Approximate values from a learned model for materials that may not exist.

According to ML-r²SCAN, Ac3AsSe2 (Immm) has an intrinsic resistivity at 300 K of 19.8 μΩ-cm.
According to ML-r²SCAN, H3Mn2Si6Y11 (P1) has an intrinsic resistivity at 300 K of 220 μΩ-cm.
According to ML-r²SCAN, LaRhMg (P6322) has an intrinsic resistivity at 300 K of 61 μΩ-cm.
At the ML-r²SCAN level, Th8C7 (P6/mmm) shows an intrinsic resistivity at 300 K of 119 μΩ-cm.
According to ML-PBEsol, MoV3 (Fm-3m) has an intrinsic resistivity at 300 K of 20.0 μΩ-cm.
According to ML-r²SCAN, ordered In0.5Ga0.5Sn (Imm2) has an intrinsic resistivity at 300 K of 15.8 μΩ-cm.
At the ML-PBEsol level, Al4Ni3Ag4Au15 (R3m) shows an intrinsic resistivity at 300 K of 13.4 μΩ-cm.
At the ML-r²SCAN level, GdMgPd (Cccm) shows an intrinsic resistivity at 300 K of 38.4 μΩ-cm.
At the ML-r²SCAN level, B2Mo (P6/mmm) shows an intrinsic resistivity at 300 K of 12.8 μΩ-cm.
At the ML-r²SCAN level, ordered Si0.5Ge0.5Sb (P6_3/mmc) shows an intrinsic resistivity at 300 K of 30.0 μΩ-cm.
According to ML-r²SCAN, BaCu2In (Fm-3m) has an intrinsic resistivity at 300 K of 46.2 μΩ-cm.
According to ML-r²SCAN, B4RuTm (Cmmm) has an intrinsic resistivity at 300 K of 26.8 μΩ-cm.